Estimates for ideal, clean interfaces

P6/mmm YCu5(10-10) on Fm-3m Co2FeAl(111) by ML-predicted r2SCAN+rVV10 → work of separation per unit area 3.5 J/m²
P6/mmm LaGa2(10-12) on P4/mmm TaRu(101) by ML-predicted r2SCAN+rVV10 → work of separation per unit area 2.9 J/m²
Pt(110) (Fm-3m)/YScO3(001) (Pnma) stack by ML-predicted r2SCAN+rVV10 (remark: this method failed a lab check: work of separation) → work of separation per unit area 2.1 J/m²
Cr3Si(111) (Pm-3n)/Sr(0001) (P6_3/mmc) stack by ML-predicted r2SCAN+rVV10 → work of separation per unit area 1.9 J/m²
CaAg(001) (Cmcm)/Cu3Au(100) (Pm-3m) stack by ML-predicted r2SCAN+rVV10 → work of separation per unit area 2.3 J/m²
TiRu(110) (Pm-3m)/In(001) (I4/mmm) stack by ML-predicted r2SCAN+rVV10 → work of separation per unit area 2.7 J/m²
P6/mmm ThNi2(10-10) on Pm-3m Ba3SnO(111) by ML-predicted r2SCAN+rVV10 → work of separation per unit area 2.3 J/m²
WN(0001) (P-6m2)/ZnS(111)A (F-43m) stack by ML-predicted r2SCAN+rVV10 (remark: this method failed a lab check: work of separation) → work of separation per unit area 1.9 J/m²
YB2(10-11) (P6/mmm)/K2S(111) (Fm-3m) stack by ML-predicted r2SCAN+rVV10 (remark: this method failed a lab check: work of separation) → work of separation per unit area 0.5 J/m²
InGaO3(0001) (P6_3/mmc)/BaAu2P4(011) (Fddd) stack by ML-predicted r2SCAN+rVV10 → work of separation per unit area 1.3 J/m²
Co(111) (Fm-3m)/Ge(111) (Fd-3m) stack by ML-predicted r2SCAN+rVV10 (remark: this method failed a lab check: work of separation) → work of separation per unit area 2.5 J/m²
W5Si3(101) (I4/mcm)/VIr3(111) (Pm-3m) stack by ML-predicted r2SCAN+rVV10 → work of separation per unit area 5.1 J/m²
Ir2P(111) (Fm-3m)/Mo3Ge(110) (Pm-3n) stack by ML-predicted r2SCAN+rVV10 → work of separation per unit area 4.5 J/m²
As2Se3(010) (P2_1/c)/KBiS2(10-14) (R-3m) stack by ML-predicted r2SCAN+rVV10 → work of separation per unit area 0.4 J/m²
SnO(001) (P4/nmm)/Sr4As2O(001) (I4/mmm) stack by ML-predicted r2SCAN+rVV10 → work of separation per unit area 0.4 J/m²
P63/mmc WB2(0001) on P63mc ZnS(0001)B by ML-predicted r2SCAN+rVV10 (remark: this method failed a lab check: work of separation) → work of separation per unit area 2.7 J/m²